Hg7K2 in P-3m1, no. 164 was studied in ML-r2SCAN, where its C44 equals 5.6 GPa.

CrMo2GaC2 in P63/mmc was studied in ML-r2SCAN, where its C44 equals 132.1 GPa.

Within ML-r2SCAN, Sr2MgZn2 in Immm is found to have a C44 of 13.9 GPa.

Within ML-r2SCAN, BCuRh2Y in Ima2, no. 46 is found to have a C44 of 42.5 GPa.

Within ML-r2SCAN, Sc6MoGa2 in P-62m is found to have a C44 of 53.1 GPa.

Fe2Se3Tl in Cmcm, no. 63 was studied in ML-r2SCAN+rVV10, where its C44 equals 8.7 GPa.

ZrTi18Nb2Bi3N2 in I4/mmm was studied in ML-r2SCAN, where its C44 equals 54.0 GPa.

Within ML-r2SCAN, Sr20Mg9Ga5Ag6 in Cmcm is found to have a C44 of 13.9 GPa.

Tl2CdSe4 in Pnma was studied in ML-r2SCAN, where its C44 equals 9.8 GPa.

Within ML-r2SCAN, AsCu2O17Pb3W3 in P21, no. 4 is found to have a C44 of 40.8 GPa.

Ag4GaIn2La in I4mm, no. 107 was studied in ML-r2SCAN, where its C44 equals 29.3 GPa.

Within ML-r2SCAN+rVV10, As2Bi4Sb8Te7 in C2, no. 5 is found to have a C44 of 23.5 GPa.